Surrogate-model predictions

## quartz-type GeO2, complex of fluorine on the oxygen site and indium substituting for germanium
ML-predicted HSE06 results
charge-conserving binding energy for F_O(+1) + In_Ge(0) → F_O–In_Ge(+1): 0.94 eV

## C (space group Fd-3m), As-on-C substitution in the first coordination shell of a single O interstitial
ML-estimated HSE06 results
pair binding energy for a Fermi level at the conduction band's bottom: 2.71 eV

## wurtzite GaN, Li in place of one Ga atom paired with substitutional Zr on the Ga sublattice
ML-HSE06 results
Fermi-level-dependent binding energy at mid-gap: 1.19 eV

## monoclinic HfO2, Sc on Hf's site next to Se on O's site
ML-predicted HSE06 results
binding energy of the pair in charge state -1: 0.31 eV

## wurtzite BeO (space group P63mc), B on Be's site next to N on O's site
ML-HSE06 results
energy released by the reaction B_Be(+1) + N_O(-1) → B_Be–N_O(0): 2.09 eV

## α-quartz SiO2, B on Si's site next to a vacancy of Si
estimated HSE06 results
complex binding energy, B_Si(-1) + v_Si(-3) → B_Si–v_Si(-4): -1.23 eV

## α-Al2O3, Ca on Al's site next to interstitial K
estimated HSE06 results
binding energy (positive if they attract) (Ca_Al(0) + K_i(+1) → Ca_Al–K_i(+1)): 0.43 eV

## 4H-SiC, Na on Si's site next to O on C's site
ML-predicted HSE06 results
association energy for Na_Si(-1) + O_C(+2) → Na_Si–O_C(+1): 3.31 eV

## tetragonal rutile SnO2, Mn atom occupying a Sn site next to Nb on the Sn site
ML-predicted HSE06 results
binding energy of the neutral pair: 1.23 eV

## litharge-type SnO, Hf in place of one Sn atom next to K in place of one Sn atom
estimated HSE06 results
binding energy (attraction positive) for Hf_Sn(0) + K_Sn(-1) → Hf_Sn–K_Sn(-1): 0.01 eV

## rhombohedral LaAlO3, nearest-neighbor pair of substitutional Y on the Al sublattice and Ba substituting for Al
ML-estimated HSE06 results
binding energy (positive if they attract) (Ba_Al(+1) + Y_Al(0) → Ba_Al–Y_Al(+1)): 0.17 eV

## baddeleyite (ZrO2), interstitial Cu adjacent to a single Al atom replacing Zr
surrogate HSE06 results
pair binding energy at total charge +1: 1.39 eV

## silicon, H_i-Na_i complex
ML-HSE06 results
binding energy of the pair in charge state +2: -0.32 eV

## bixbyite In2O3 (space group Ia-3), V_In-V_In pair
ML-estimated HSE06 results
binding energy (positive if they attract) (v_In(0) + v_In(+1) → v_In–v_In(+1)): 1.43 eV

## zinc-blende BAs, Ge on B's site next to interstitial Mn
surrogate HSE06 results
binding energy (positive if they attract) (Ge_B(+1) + Mn_i(0) → Ge_B–Mn_i(+1)): -0.01 eV

## β-Ga2O3, nearest-neighbour pair of the W_Ga substitutional defect and one As atom in place of a host Ga atom
ML-HSE06 results
complex binding energy, As_Ga(+2) + W_Ga(+3) → As_Ga–W_Ga(+5): -1.92 eV

## w-AlN, N interstitial directly beside a single Na atom replacing Al
ML-estimated HSE06 results
reaction energy gain for Na_Al(0) + N_i(+1) → Na_Al–N_i(+1): 2.3 eV

## 2H-MoS2 (space group P63/mmc), C_S substitutional defect with Y on the Mo sublattice as its nearest neighbour
surrogate HSE06 results
binding energy of the complex formed via C_S(0) + Y_Mo(-1) → C_S–Y_Mo(-1): 0.64 eV

## bixbyite Y2O3, nearest-neighbor pair of substitutional Ca on the Y sublattice and substitutional Be on the Y sublattice
surrogate HSE06 results
pair binding energy (Be_Y(+1) + Ca_Y(0) → Be_Y–Ca_Y(+1)): 1.07 eV

## Hf0.5Zr0.5O2 in hafnia's polar orthorhombic form, with Hf and Zr in alternate (001) planes, Cd_Hf-N_i pair
estimated HSE06 results
pair binding energy (Cd_Hf(-2) + N_i(+1) → Cd_Hf–N_i(-1)): 0.87 eV

## zinc-blende SiGe, complex of Sn occupying one Ge site and a single Fe interstitial at nearest-neighbour separation, an ordered alloy
ML-estimated HSE06 results
fixed-charge binding energy for Sn_Ge(0) + Fe_i(0) → Sn_Ge–Fe_i(0): 0.07 eV

## zinc-blende ZnTe, Cl on the Te sublattice adjacent to a single F atom replacing Te
ML-estimated HSE06 results
binding energy (positive if they attract) (Cl_Te(-1) + F_Te(-1) → Cl_Te–F_Te(-2)): 0.19 eV

## zinc-blende InP, nearest-neighbour configuration of B occupying one In site and the Mg-on-In substitution
ML-predicted HSE06 results
charge-neutral pair binding energy: 0.02 eV

## wurtzite ZnO, one Mg atom in place of a host Zn atom as a nearest neighbour of In at a site normally held by Zn
surrogate HSE06 results
binding energy (positive if they attract) (Fermi level at the valence band's top): -0.01 eV